Estimated by a model fitted to DFT

* monoclinic HfO2, interstitial Li next to an O interstitial: ML-predicted HSE06 (remark: shallow levels aren't counted) ε(+2/+1) − E_V 0.6 eV